{"compound": "orthorhombic Au3BeAl5", "space_group": "No. 44", "method": "ML-r2SCAN", "LSPR quality factor −ε′/ε″ (λ = 633 nm)": 0.86}
{"compound": "tetragonal AlNi4Te3W16", "space_group": "No. 139", "method": "ML-r2SCAN", "LSPR quality factor −ε′/ε″ (λ = 633 nm)": 0.00}
{"compound": "orthorhombic ScPtAu", "space_group": "No. 62", "method": "ML-r2SCAN", "LSPR quality factor −ε′/ε″ (λ = 633 nm)": 0.03}
{"compound": "tetragonal Sr2YGa4Ag3SnIr3", "space_group": "No. 119", "method": "ML-r2SCAN", "LSPR quality factor −ε′/ε″ (λ = 633 nm)": 0.29}
{"compound": "tetragonal CaRhBi2", "space_group": "No. 129", "method": "ML-r2SCAN", "LSPR quality factor −ε′/ε″ (λ = 633 nm)": 0.63}
{"compound": "rhombohedral Zr4Zn2Ag2Ru", "space_group": "No. 160", "method": "ML-r2SCAN", "LSPR quality factor −ε′/ε″ (λ = 633 nm)": 0.10}
{"compound": "Mn3Al6Cu5Pd2", "space_group": "Cm", "method": "ML-r2SCAN", "LSPR quality factor −ε′/ε″ (λ = 633 nm)": 0.19}
{"compound": "hexagonal YZrWOs3", "space_group": "No. 186", "method": "ML-r2SCAN", "LSPR quality factor −ε′/ε″ (λ = 633 nm)": 0.02}